Al₂W(001) surface [Pnma]
functional: ML-r²SCAN
work function: 4.32 eV

amorphous Ge35Si11S36Se18
functional: ML-HSE
remark: a learned potential made the glass
estimated gap without tail states: 2.30 eV

Cd₂O₇Ta₂Te₂Zn₂ [P6₃]
functional: ML-r²SCAN
remark: without LO-TO splitting
top optical phonon: 825 cm-1

amorphous Ga11Ca36Se45Te8
functional: ML-r2SCAN+rVV10
remark: a learned potential made the glass
density: 4.08 g/cm³

α-LiNbO₆W(110) surface, from the bulk band edges
functional: ML-r²SCAN
ionization energy: 7.74 eV

Zn (zinc) [I4₁/amd], Pd at infinite dilution
functional: ML-r²SCAN
heat of solution from its element: -0.92 eV

Bi₁₆O₄₀SnZr₇(221) surface [Cm]
functional: ML-r²SCAN
ionization energy: 5.58 eV

Mn₃Nb₂(0001) surface [R3̄m]
functional: ML-r²SCAN
surface energy: 2.38 J/m2

IrMg₃Y₄ [Cm]
functional: ML-r²SCAN
bulk modulus: 49.9 GPa

amorphous magnesium zirconium oxide (Mg₀.₆Zr₀.₄O₁.₄)
functional: ML-r2SCAN+rVV10
remark: a learned potential made the glass
density: 4.26 g/cm³

Ni2B on diamond(111)
functional: ML-r2SCAN with HSE06 band edges
remark: this method failed a lab check
electron barrier: 4.43 eV

AgAlCl₄ (silver tetrachloroaluminate) [I4̄], Sr replacing Ag (Sr_Ag)
functional: an ML model of the study of a defect (r2SCAN+rVV10, against HSE06's band edges)
remark: further charges may be stable
defect's formation energy in mid-gap, under the growth that favours it: 1.61 eV

Si–amorphous Al₂O₃ interface
functional: ML-r²SCAN
remark: a learned potential made the glass
unrelaxed work of separation: 1.81 J/m²

GaInSe₃ [Cc], Mg replacing Ga (Mg_Ga), in the growth that favours it most
functional: ML-r2SCAN+rVV10 with HSE06 band edges
remark: further charges may be stable
formation energy with Fermi level in mid gap: 0.58 eV

R-3m KErS2(10-14) on Pnma SrCO3(101)
functional: ML-r2SCAN+rVV10
remark: this method failed a lab check
work of separation: 0.67 J/m²

a-As-Si-Te-Ge (16 at.% Si, 14 at.% Te and 11 at.% Ge, balance As)
functional: ML-r2SCAN with HSE06's shift
remark: a learned potential made the glass; this method failed a lab check
estimated Tauc gap: 0.79 eV

monolayer GaTe on Pb(100)
functional: ML-r2SCAN+rVV10 with HSE06 band edges
remark: this method failed a lab check
electron barrier: 0.49 eV

BaCu₄Rh₁₀Tb [I4₁/amd]
functional: ML-r²SCAN
energy of formation: -0.16 eV/atom

In0.625Ga0.375Sb/Hg0.6875Cd0.3125Se on In0.3125Ga0.6875Sb(110)
functional: ML-HSE06 + spin-orbit coupling
remark: this method failed a lab check
electron barrier from the first layer into the second: -1.01 eV

Ag₂F₁₃PrPtRu [P4₂/mnm]
functional: ML-r²SCAN
mean electron mass: 23.1 m_e

amorphous Al75Si19La6 oxide
functional: ML-r²SCAN
remark: a learned potential made the glass
estimated gap with tail states: 4.21 eV

NiPdGa [Pnma]
functional: ML-r²SCAN
energy of formation: -0.43 eV/atom

InIr₂V(211) surface [Fm3̄m]
functional: ML-r²SCAN
surface energy: 1.63 J/m2

amorphous Mo48P38Al14 oxide
functional: ML-r2SCAN with HSE06's shift
remark: a learned potential made the glass; this method failed a lab check
estimated Tauc gap: 4.08 eV

Pb2CdO2I2 [C2/m]
functional: ML-r2SCAN+U, with HSE06's ε∞
static permittivity: 19.8

Co₃Ga–amorphous Al₂O₃ interface
functional: ML-r²SCAN
remark: a learned potential made the glass; this method failed a lab check
effective work function: 4.25 eV

Sm2AlZnGaFe [Cmcm]
functional: ML-r²SCAN
phonon-limited resistivity at 300 K: 114 μΩ cm

KInSe2 [C2/c], (001) surface, from the bulk band edges
functional: ML-HSE
ionization energy: 5.85 eV

H₆C₇N₄ [C2/c]
functional: ML-r²SCAN
electronic permittivity: 2.86

C [P63/mmc], dilute Mn solute
functional: ML-r2SCAN+rVV10
heat of solution from its element: 5.04 eV

cubic Ir₂P(100)/tetragonal MnO₂(100) Schottky contact
functional: ML-r2SCAN+rVV10 with HSE06 band edges
remark: this method failed a lab check
electron barrier: 0.29 eV

cubic KMgH₃(100) covered by hexagonal WSe₂(0001)
functional: ML-r2SCAN+rVV10 with HSE06 band edges
valence offset (film less substrate): -0.29 eV